Estimated by a model fitted to DFT

C in Fd-3m, Cu at an interstitial site in the first coordination shell of Be occupying one C site by estimated HSE06 => binding energy of the pair in charge state -1 3.87 eV
c-In2O3, nearest-neighbor pair of S in place of one O atom and Mo in place of one In atom by ML-estimated HSE06 => energy lowering upon pairing, Mo_In(+3) + S_O(0) → Mo_In–S_O(+3) 0.06 eV
c-Si, Pd_Si-Fe_i complex by surrogate HSE06 => binding energy (positive if they attract) (between neutral defects) 0.98 eV
m-HfO2, B_Hf-Cu_i pair by surrogate HSE06 => Fermi-level-dependent binding energy at mid-gap 1.7 eV
periclase (MgO), nearest-neighbour pair of the In_Mg substitutional defect and Na at a site normally held by Mg by estimated HSE06 => binding energy in the neutral charge state 6.2 eV
wurtzite GaN, Hf on Ga's site next to Zn on Ga's site by surrogate HSE06 => association energy for Hf_Ga(+1) + Zn_Ga(-1) → Hf_Ga–Zn_Ga(0) 0.57 eV
wurtzite AlN, interstitial O atom next to the Ca-on-Al substitution by ML-estimated HSE06 => Fermi-level-dependent binding energy at mid-gap 0.63 eV
CuAu-type InGaAs2, C_In-Mg_In complex, an ordered alloy by surrogate HSE06 => binding energy of the complex formed via C_In(+1) + Mg_In(-1) → C_In–Mg_In(0) 0.38 eV
rhombohedral LaAlO3, Li_La-P_Al complex by ML-predicted HSE06 => binding energy of the +3 complex 0.21 eV
anatase TiO2, La_Ti substitution paired with an extra, interstitial sodium atom by ML-HSE06 => binding energy (positive if they attract) (La_Ti(+2) + Na_i(+1) → La_Ti–Na_i(+3)) -0.09 eV
α-Al2O3, Mo_Al-W_Al pair by estimated HSE06 => pair binding energy at total charge -2 1.1 eV
β-Si3N4 in P63/m, Ga on Si's site next to interstitial Na by ML-estimated HSE06 => binding energy (positive if they attract) (between neutral defects) 5.48 eV
β-Ga2O3, complex of one Sr atom in place of a host Ga atom and one Al atom in place of a host Ga atom at nearest-neighbour separation by surrogate HSE06 => binding energy (positive if they attract) (between neutral defects) 0.13 eV
wurtzite BeO, extra, interstitial Cu atom next to an extra, interstitial H atom by ML-HSE06 => stabilization energy of the pair in Cu_i(+1) + H_i(-1) → Cu_i–H_i(0) 1.66 eV
alpha-quartz SiO2 in P3221, vacancy on the O sublattice directly beside one Ag atom in place of a host Si atom by surrogate HSE06 => energy lowering upon pairing, Ag_Si(-2) + v_O(0) → Ag_Si–v_O(-2) 3.34 eV
InGaZnO4 in P2/m, B on Zn's site next to Y on In's site, an ordered alloy by surrogate HSE06 => complex binding energy, B_Zn(+1) + Y_In(0) → B_Zn–Y_In(+1) 0.18 eV
ZB InP, Sn substituting for In paired with a single Li atom replacing In at nearest-neighbour distance by ML-estimated HSE06 => energy gain upon Li_In(-2) + Sn_In(+1) → Li_In–Sn_In(-1) 0.6 eV
germanium, Be_Ge-Zn_Ge complex by ML-predicted HSE06 => complex binding energy for total charge -3 -0.82 eV
tetragonal SrTiO3, C_O-Nb_Sr pair by surrogate HSE06 => neutral complex dissociation energy 1.78 eV
SiGe, ordered as zinc blende (the real alloy is random), Nb on Si's site next to interstitial N by estimated HSE06 => energy released by the reaction Nb_Si(0) + N_i(-1) → Nb_Si–N_i(-1) 0.59 eV
zinc-blende CdTe in F-43m, arsenic at a tellurium site paired with substitutional carbon on the tellurium sublattice by ML-predicted HSE06 => complex binding energy with E_F at the conduction band's bottom -0.38 eV
bulk hexagonal BN, complex of Fe in place of one B atom and a N_i interstitial by ML-predicted HSE06 => binding energy associated with Fe_B(0) + N_i(0) → Fe_B–N_i(0) 2.04 eV
fluorite CaF2, 1NN complex of substitutional P on the F site with the H interstitial by estimated HSE06 => stabilization energy of the pair in P_F(-2) + H_i(+1) → P_F–H_i(-1) 3.93 eV
rutile SnO2, substitutional Mn on the Sn sublattice next to P in place of one O atom by ML-predicted HSE06 => fixed-charge binding energy (q = +6) 0.7 eV